Estimated by a model fitted to DFT

We ran ML-predicted r2SCAN on interstitially diffusing W [0] in Al2O3 [C2/m] (θ-phase) and found that its migration barrier is 0.84 eV.
We ran surrogate r2SCAN on interstitial Ge diffusion in In2O3 [Ia-3] (bixbyite, charge 0) and found that its migration energy is 1.04 eV.
When O replacing a C atom next to a Fe interstitial in diamond is calculated with ML-HSE06, the binding energy with pair and constituents neutral is 4.48 eV.
We ran ML-HSE06 on the C_Si-Pd_Si complex in silicon (remark: shallow levels aren't counted) and found that its 0/-1 level relative to the VBM is 0.95 eV.
We ran ML-estimated HSE06 on the first-neighbour pair formed by substitutional Al on the Ge site and one Sc atom in place of a host Ge atom in rutile GeO2 (remark: shallow levels aren't counted) and found that its location of ε(0/-1) above the valence band edge is 0.72 eV.
We ran surrogate HSE06 on the nearest-neighbour configuration of B occupying one Hf site and Be at an interstitial site in monoclinic HfO2 (remark: shallow levels aren't counted) and found that its ε(+3/+2) above the valence band maximum is 0.21 eV.
When the 1NN complex of Mo at a site normally held by Si with interstitial H in HfSiO4 [I41/amd] is calculated with ML-HSE06 (remark: shallow levels aren't counted), the energy of the +2/+1 transition above the valence band top is 2.99 eV.
When the Ca_Sn-S_O pair in rutile SnO2 [P42/mnm] is calculated with ML-estimated HSE06 (remark: shallow levels aren't counted), the ε(+5/+4) referenced to the valence band edge is 0.36 eV.
We ran ML-HSE06 on Mo on In's site next to S on P's site in zinc-blende InP and found that its binding energy of the pair in charge state +2 is -0.03 eV.
We ran ML-estimated HSE06 on copper replacing a zinc atom paired with hafnium substituting for zinc in B4 ZnO and found that its binding energy with pair and constituents neutral is 0.81 eV.
We ran surrogate r2SCAN on N_int with charge +2 in 4H-SiC and found that its hopping barrier for long-range diffusion is 1.85 eV.
We ran estimated HSE06 on substitutional F on the O site paired with the W_Ga substitutional defect at nearest-neighbour distance in β-Ga2O3 and found that its energy lowering upon pairing, F_O(+1) + W_Ga(+1) → F_O–W_Ga(+2) is -0.49 eV.
We ran estimated r2SCAN on diffusion of interstitial vanadium in bulk 2H-molybdenum disulfide [P6$_3$/mmc, #194] (charge state +2) and found that its migration barrier is 1.38 eV.
We ran ML-estimated r2SCAN on Lu_i in the +3 charge state in MgO [Fm-3m] (rock-salt) and found that its long-range migration barrier is 3.4 eV.
When I on O's site next to interstitial Na in monoclinic ZrO2 [P21/c] is calculated with ML-HSE06, the binding energy (positive if they attract) (Fermi level at the host's own trapped hole's level) is -0.17 eV.
We ran ML-predicted HSE06 on S_i carrying total charge 0 in ZnTe (zinc-blende) and found that its migration barrier is 0.7 eV.
When the Lu_Si substitutional defect next to an extra Si atom between lattice sites in low quartz (SiO2) is calculated with estimated HSE06, the binding energy for Lu_Si(-1) + Si_i(-1) → Lu_Si–Si_i(-2) is 0 eV.
We ran estimated HSE06 on a complex of Te on the Ge site and a F interstitial in diamond-cubic Ge [Fd-3m] and found that its binding energy for Te_Ge(+2) + F_i(-1) → Te_Ge–F_i(+1) is 0.79 eV.
When silicon in place of one boron atom beside indium on the boron site in cubic BN is calculated with ML-predicted HSE06, the binding energy for all-neutral constituents is 0.11 eV.
We ran ML-predicted r2SCAN on Se migration by the interstitial mechanism in Sc2O3 [Ia-3] (bixbyite, charge 0) and found that its migration barrier is 1.37 eV.
We ran ML-HSE06 on C on the O site paired with Mg on the La site in A-type La2O3 and found that its binding energy (positive if they attract) (C_O(+4) + Mg_La(-1) → C_O–Mg_La(+3)) is 2.01 eV.
We ran ML-estimated HSE06 on F at an As site beside C in place of one As atom in zinc-blende GaAs [F-43m] (remark: shallow levels aren't counted) and found that its ε(+1/0) referenced to the valence band edge is 0.96 eV.
We ran ML-predicted HSE06 on the 1NN complex of Hf occupying one Ti site with one Al atom in place of a host Ti atom in rutile (TiO2) and found that its binding energy (positive if they attract) (Fermi level at mid-gap) is -0.05 eV.
When mobile interstitial Hf in charge state +4 in Cu2O (cuprite) is calculated with ML-predicted r2SCAN, the rate-limiting migration barrier is 1.28 eV.
When a complex of Ag replacing an Al atom and a Sc_Al substitution in wurtzite AlN is calculated with ML-HSE06, the Fermi-level-dependent binding energy at the valence band's top is 0.05 eV.
We ran estimated HSE06 on the first-neighbour pair formed by the Li interstitial and an interstitial Li atom in zinc-blende SiGe [F-43m] (an ordered alloy) (remark: shallow levels aren't counted) and found that its ε(+2/0) referenced to the valence band edge is 0.93 eV.
When Lu on Sr's site next to interstitial F in tetragonal SrTiO3 [I4/mcm] is calculated with ML-predicted HSE06, the neutral complex dissociation energy is 2.71 eV.
When a single Ca atom replacing Si directly beside Be occupying one Si site in β-Si3N4 is calculated with surrogate HSE06 (remark: shallow levels aren't counted), the transition level below conduction band (-2/-3) is 3.29 eV.
When the first-neighbour pair formed by the As_Zn substitutional defect and Mg substituting for Ga in crystalline InGaZnO4, with Ga and Zn ordered in rows is calculated with estimated HSE06, the complex binding energy for total charge +2 is 1.12 eV.
We ran ML-estimated HSE06 on a Sc atom occupying a Zr site next to an extra, interstitial H atom in ZrSiO4 [I41/amd] (remark: shallow levels aren't counted) and found that its transition level above valence band (0/-2) is 5.18 eV.
We ran ML-estimated HSE06 on Cu on Hf's site next to a vacancy of Hf in Hf0.5Zr0.5O2 in hafnia's polar orthorhombic form, with Hf and Zr in alternate (001) planes and found that its binding energy in the neutral charge state is 1.26 eV.
When migration of interstitial W in YOF [R-3m] (rhombohedral, charge +1) is calculated with surrogate HSE06, the energy barrier for diffusion (excluding formation) is 1.8 eV.